According to ML-hybrid DFT (HSE06), the NaCoPtO₄ (101) surface (Imma) (from the bulk band edges) has an IP of 4.49 eV. According to ML-DFT (r2SCAN), the Rb₃TaNb₂O₆ (011) surface (P2₁/c) (from the bulk band edges) has an IP of 2.16 eV. At the ML-DFT (r2SCAN) level, the (001) surface of AsOF (P4/nmm) (from the bulk band edges) shows an IP of 6.74 eV. According to ML-hybrid DFT (HSE06), the (011) surface of Cu2HfO3 (P21/c) (from the bulk band edges) has an IP of 5.80 eV. At the ML-DFT (r2SCAN) level, the SbGa₂S₄ (110) surface (P4/nnc) (from the bulk band edges) shows an IP of 5.58 eV. At the ML-hybrid DFT (HSE06) level, the CaHg₂O₃ (011) surface (P1̄) (from the bulk band edges) shows an IP of 6.29 eV. At the ML-r²SCAN+rVV10 level, the (101) surface of K2InCl5 (Pnma) (from the bulk band edges) shows an IP of 7.21 eV. At the ML-hybrid DFT (HSE06) level, the BaLaAgTe₃ (101) surface (Pnma) (from the bulk band edges) shows an IP of 5.70 eV. According to ML-hybrid DFT (HSE06), the KLaS₂ (110) surface (C2/c) (from the bulk band edges) has an IP of 5.11 eV. According to ML-r²SCAN+rVV10, the NaSrBiSe₃ (103̄) surface (P2₁/m) (from the bulk band edges) has an IP of 4.84 eV. According to ML-hybrid DFT (HSE06), the ZnBeS₂ (110) surface (I4̄2d) (from the bulk band edges) has an IP of 6.87 eV. At the ML-hybrid DFT (HSE06) level, the ZnAlAsSe (112̄0) surface (R3m) (from the bulk band edges) shows an IP of 5.95 eV. According to ML-hybrid DFT (HSE06), the BaLi₉V₂₁Zn₂O₄₃ (010) surface (Pc) (from the bulk band edges) has an IP of 5.07 eV. At the ML-r²SCAN+rVV10 level, the C₄H₇Cl₃O (001) surface (P2₁/c) (from the bulk band edges) shows an IP of 6.67 eV. At the ML-DFT (r2SCAN) level, the AlCrSe₃ (001) surface (Pnma) (from the bulk band edges) shows an IP of 5.88 eV. At the ML-hybrid DFT (HSE06) level, the Ca₂SiO₄ (001) surface (Pnma) (from the bulk band edges) shows an IP of 6.09 eV. At the ML-r²SCAN+rVV10 level, the CaTe (110) surface (Fm3̄m) (from the bulk band edges) shows an IP of 4.86 eV. According to ML-DFT (r2SCAN), the ScAlO₃ (001) surface (C2/m) (from the bulk band edges) has an IP of 7.42 eV. According to ML-hybrid DFT (HSE06), the Cs₂BiPuO₆ (110) surface (Fm3̄m) (from the bulk band edges) has an IP of 6.30 eV. At the ML-hybrid DFT (HSE06) level, the (112) surface of C3H8ClNO4 (P21/c) (from the bulk band edges) shows an IP of 8.19 eV. According to ML-DFT (r2SCAN), the Ac₂IF₅ (010) surface (Immm) (from the bulk band edges) has an IP of 6.97 eV. According to ML-DFT (r2SCAN), the C₁₂H₈ClNO₂S₂ (111) surface (P1̄) (from the bulk band edges) has an IP of 5.50 eV. At the ML-hybrid DFT (HSE06) level, the (11-2) surface of Pb2(PO4)I (P21/c) (from the bulk band edges) shows an IP of 6.81 eV. According to ML-DFT (r2SCAN), the Ti₂N₂O (012) surface (Immm) (from the bulk band edges) has an IP of 5.74 eV.